Estimates for ideal, clean interfaces

According to ML-predicted r2SCAN+rVV10, a film of orthorhombic CaTiO₃(010) on tetragonal LaCuOSe(102) has a work of separation of 1.16 J/m².
At the ML-predicted r2SCAN+rVV10 level, P63/mmc Tl(0001) on R-3 Y6WO12(11-20) (remark: this method failed a lab check: work of separation) shows a work of separation of 0.67 J/m².
At the ML-predicted r2SCAN+rVV10 level, a film of tetragonal MoSi₂(101) on hexagonal Hf(10-10) shows a work of separation of 4.07 J/m².
At the ML-predicted r2SCAN+rVV10 level, the Ni(001)–ZrSi(210) (FeB structure) interface (remark: this method has passed no lab check, and failed one on pairs that react) shows a work of separation of 3.98 J/m².
According to ML-predicted r2SCAN+rVV10, a film of cubic NiMnSb(111) on tetragonal ThCl₄(100) (remark: this method failed a lab check: work of separation) has a work of separation of 0.53 J/m².
At the ML-predicted r2SCAN+rVV10 level, a film of tetragonal WSi₂(001) on tetragonal Dy₂O₂Te(101) (remark: this method failed a lab check: work of separation) shows a work of separation of 1.43 J/m².
At the ML-predicted r2SCAN+rVV10 level, a film of cubic TaRuSb(110) on cubic GaN(110) shows a work of separation of 2.56 J/m².
At the ML-predicted r2SCAN+rVV10 level, a film of tetragonal Nb₅Se₄(100) on cubic Nb₃Al₂C(100) shows a work of separation of 1.39 J/m².
According to ML-predicted r2SCAN+rVV10, R-3m PdCoO2(01-12) on Immm K2PtS2(011) (remark: this method failed a lab check: work of separation) has a work of separation of 0.8 J/m².
At the ML-predicted r2SCAN+rVV10 level, a film of cubic Nb₃Ge(110) on tetragonal ZnSnSb₂(110) (remark: this method failed a lab check: work of separation) shows a work of separation of 2.91 J/m².
At the ML-predicted r2SCAN+rVV10 level, a film of cubic NdTe(100) on cubic PbS(100) (remark: this method failed a lab check: work of separation) shows a work of separation of 0.73 J/m².
At the ML-predicted r2SCAN+rVV10 level, a film of orthorhombic Ti₉Se₂(010) on hexagonal NbGe₂(10-10) shows a work of separation of 2.62 J/m².
At the ML-predicted r2SCAN+rVV10 level, a film of trigonal GeO₂(10-11) on orthorhombic Al₂TiO₅(010) shows a work of separation of 1.39 J/m².
According to ML-predicted r2SCAN+rVV10, a film of cubic PtSn₂(110) on rhombohedral NiS(11-20) has a work of separation of 1.07 J/m².
According to ML-predicted r2SCAN+rVV10, Pm-3m SrTl(100) on Fm-3m Mg2Sn(111) (remark: this method failed a lab check: work of separation) has a work of separation of 1.15 J/m².
At the ML-predicted r2SCAN+rVV10 level, a film of trigonal PdTe₂(0001) on orthorhombic PdSi(011) shows a work of separation of 1.26 J/m².
At the ML-predicted r2SCAN+rVV10 level, F-43m CdS(110) on F-43m VFeSb(110) shows a work of separation of 1.92 J/m².
According to ML-predicted r2SCAN+rVV10, a film of cubic NbN(100) on orthorhombic NiB(110) has a work of separation of 2.19 J/m².
At the ML-predicted r2SCAN+rVV10 level, a film of hexagonal TaSi₂(10-10) on orthorhombic CaZrO₃(001) (remark: this method failed a lab check: work of separation) shows a work of separation of 1.99 J/m².
At the ML-predicted r2SCAN+rVV10 level, a film of cubic YAg(110) on orthorhombic KAuO₂(010) (remark: this method failed a lab check: work of separation) shows a work of separation of 0.65 J/m².
According to ML-predicted r2SCAN+rVV10, a film of tetragonal Ni₂B(110) on cubic BaSnO₃(110) (remark: this method failed a lab check: work of separation) has a work of separation of 2.31 J/m².
At the ML-predicted r2SCAN+rVV10 level, a film of tetragonal FeNi(001) on tetragonal Ba₃SiO₅(112) (remark: this method failed a lab check: work of separation) shows a work of separation of 0.39 J/m².
According to ML-predicted r2SCAN+rVV10, Pm-3m SrTiO3(110) on Pnma CaZrO3(001) has a work of separation of 2.73 J/m².
According to ML-predicted r2SCAN+rVV10, Fm-3m Pt(110) on Cmcm YSi(001) has a work of separation of 5.13 J/m².
At the ML-predicted r2SCAN+rVV10 level, a film of tetragonal Zr₃GeO₈(001) on SiO₂(001) (P4₁2₁2) shows a work of separation of 2.87 J/m².
According to ML-predicted r2SCAN+rVV10, a film of tetragonal TaRu(110) on cubic Pd(110) has a work of separation of 4.87 J/m².
According to ML-predicted r2SCAN+rVV10, a film of orthorhombic PdSi(101) on trigonal SrZn₂P₂(0001) (remark: this method failed a lab check: work of separation) has a work of separation of 1.33 J/m².
At the ML-predicted r2SCAN+rVV10 level, the Au(001)–W₅Si₃(101) (W5Si3 structure) interface (remark: this method has passed no lab check, and failed one on pairs that react) shows a work of separation of 3.05 J/m².
According to ML-predicted r2SCAN+rVV10, Fm-3m Pd(111) on P212121 BaSiO3(001) (remark: this method failed a lab check: work of separation) has a work of separation of 0.92 J/m².
According to ML-predicted r2SCAN+rVV10, a film of hexagonal Nb₃S₄(10-10) on cubic HgPo(100) has a work of separation of 1.42 J/m².
According to ML-predicted r2SCAN+rVV10, a film of cubic YH₂(111) on orthorhombic BaAg₂(121) has a work of separation of 0.97 J/m².
At the ML-predicted r2SCAN+rVV10 level, a film of orthorhombic SrNbO₃(010) on tetragonal ScVO₄(101) (remark: this method failed a lab check: work of separation) shows a work of separation of 1.96 J/m².